Surrogate-model predictions

We ran ML-r2SCAN+rVV10 on tetragonal TiGa3(112) on top of cubic HfN(100) and found that its work of separation is 2.14 J/m².
We ran ML-r2SCAN+rVV10 on rhombohedral BaSnF6(11-20) on top of monoclinic LuNbO4(22-1) and found that its work of separation is 1.12 J/m².
We ran ML-r2SCAN+rVV10 on CsCl-type NdHg(110) on top of hexagonal TaB2(10-12) and found that its work of separation is 3.08 J/m².
We ran ML-r2SCAN+rVV10 on ZrSi2-type HfGe2(001) on top of cubic LuS(100) and found that its work of separation is 1.73 J/m².
We ran ML-r2SCAN+rVV10 on Fd-3m MgSc2S4(100) on I4/mmm CaO2(001) and found that its work of separation is 0.41 J/m².
We ran ML-r2SCAN+rVV10 on Fm-3m Ni(100) on Pm-3m PdCu3(100) and found that its work of separation is 3.72 J/m².
We ran ML-r2SCAN+rVV10 on cubic SnTe(100) on top of tetragonal ZnF2(110) and found that its work of separation is 0.41 J/m².
We ran ML-r2SCAN+rVV10 on cubic TiCoSb(100) on top of tetragonal Cu2CdSnS4(001) and found that its work of separation is 2.01 J/m².